Machine-learning estimates, not calculations

α-quartz SiO2, complex of magnesium on the silicon site and scandium replacing a silicon atom | ML-estimated HSE06 | binding energy of the complex formed via Mg_Si(+1) + Sc_Si(0) → Mg_Si–Sc_Si(+1) 2.01 eV
ZnTe (F-43m), Sb(i)(+3), zinc-blende | surrogate r2SCAN | rate-limiting migration barrier 1.16 eV
ZrO2 (P21/c), W in interstitial configuration in charge state +1, monoclinic | ML-estimated r2SCAN | migration barrier 2.89 eV
β-Si3N4, 1NN complex of B on the Si sublattice with the V_Si defect | ML-estimated HSE06 | charge-conserving binding energy for B_Si(-1) + v_Si(-1) → B_Si–v_Si(-2) 0.19 eV
rutile GeO2 (P42/mnm), Ti-on-Ge substitution and Ca on the Ge sublattice side by side | surrogate HSE06 (remark: shallow levels aren't counted) | ε(-1/-2) above the valence band maximum 1.33 eV
alpha-Al2O3 (R-3c), Cl on the O site paired with a Li_i interstitial | ML-predicted HSE06 | fixed-charge binding energy for Cl_O(+1) + Li_i(-1) → Cl_O–Li_i(0) 1.34 eV
4H-SiC, single C vacancy directly beside Si occupying one C site | ML-predicted HSE06 | binding energy of the pair in charge state -1 1.37 eV
β-Ga2O3, Cl_O substitutional defect immediately neighbouring substitutional Se on the O site | surrogate HSE06 (remark: shallow levels aren't counted) | +5/+3 level relative to the VBM 0.47 eV
Hf0.5Zr0.5O2 in hafnia's polar orthorhombic form, with Hf and Zr in alternate (001) planes, C_Hf substitution paired with an extra, interstitial H atom | ML-HSE06 (remark: shallow levels aren't counted) | +2/+1 charge-state transition energy above the VBM 0.71 eV
hexagonal La2O3, B-on-La substitution as a nearest neighbour of a single N interstitial | ML-HSE06 (remark: shallow levels aren't counted) | +1/-1 thermodynamic level (from VBM) 2.64 eV
CuAu-I ordered InGaAs2, complex of Re on the In sublattice and one Fe atom in place of a host In atom at nearest-neighbour separation, an ordered alloy | ML-predicted HSE06 (remark: shallow levels aren't counted) | +1/0 ionization level above the VBM 0.4 eV
InGaZnO4 (P2/m), one Li atom in an interstitial position and a single Sb atom replacing In side by side, an ordered alloy | surrogate HSE06 | binding energy for all-neutral constituents -0.69 eV
fluorite CaF2, Hf_Ca-Na_Ca pair | ML-HSE06 (remark: shallow levels aren't counted) | transition level above valence band (-1/-2) 9.39 eV
zinc-blende GaP, vacancy-mediated N_P (V_P partner) carrying total charge -1 | ML-predicted r2SCAN | diffusion barrier 2.63 eV
zinc-blende ZnS (F-43m), B on Zn's site next to Li on Zn's site | surrogate HSE06 | binding energy (positive if they attract) (B_Zn(+1) + Li_Zn(-1) → B_Zn–Li_Zn(0)) 0.57 eV
cubic Sc2O3, first-neighbour pair formed by a single O interstitial and the Sc vacancy | surrogate HSE06 | binding energy (positive if they attract) (Fermi level at the conduction band's bottom) -1.11 eV
LaAlO3 (R-3c), mobile interstitial Mn carrying total charge +1, rhombohedral | ML-r2SCAN | migration energy 1.33 eV
zinc-blende ZnSe, nearest-neighbor pair of I replacing a Se atom and Al replacing a Zn atom | ML-estimated HSE06 | binding energy (positive if they attract) (between neutral defects) -0.47 eV
Y2O3 (Ia-3), copper migration by the interstitial mechanism, bixbyite, charge 0 | estimated r2SCAN | migration energy 0.72 eV
cubic BN, interstitial Ca atoms carrying total charge +2 | ML-predicted r2SCAN | diffusion barrier 1.93 eV
litharge-type SnO, Fe on Sn's site next to interstitial F | ML-HSE06 (remark: shallow levels aren't counted) | 0/-1 level, VBM-referenced 0.54 eV
diamond cubic Si, Bi_Si substitutional defect and an interstitial Cr atom side by side | estimated HSE06 | binding energy associated with Bi_Si(0) + Cr_i(+1) → Bi_Si–Cr_i(+1) 0.26 eV
wurtzite AlN, Sn in place of one Al atom next to Ti replacing an Al atom | ML-HSE06 | binding energy (positive if they attract) (Fermi level at the conduction band's bottom) 0.23 eV
SnO2 (P42/mnm), Ta_int^+2, rutile | ML-estimated r2SCAN | migration barrier 1.49 eV
wurtzite GaN (P63mc), nearest-neighbor pair of interstitial Na and Al replacing a Ga atom | estimated HSE06 | binding energy when E_F lies at the conduction band's bottom 0 eV
ZrSiO4 (I41/amd), interstitial As diffusion, zircon-type, charge +5 | ML-r2SCAN | energy barrier for diffusion (excluding formation) 1.38 eV
monoclinic HfO2 (P21/c), C on O's site next to P on Hf's site | ML-HSE06 | defect-pair binding energy for C_O(-2) + P_Hf(+1) → C_O–P_Hf(-1) 2.57 eV
zinc-blende SiGe (F-43m), Ga-on-Si substitution adjacent to interstitial Mn, an ordered alloy | ML-HSE06 | binding energy with pair and constituents neutral 1.3 eV
WSe2 (P63/mmc), Ta in interstitial configuration [-1], bulk 2H | estimated r2SCAN | diffusion barrier 1.61 eV
anatase TiO2, As_O + V_O complex in charge state +1 | ML-r2SCAN | activation energy for migration 2.17 eV
cubic diamond (C), interstitial C in the first coordination shell of Pt substituting for C | surrogate HSE06 (remark: shallow levels aren't counted) | -1/-2 thermodynamic level (from VBM) 4.3 eV
c-In2O3, nearest-neighbour configuration of a single Mo atom replacing In and an extra H atom between lattice sites | ML-predicted HSE06 | binding energy of the +4 complex -0.93 eV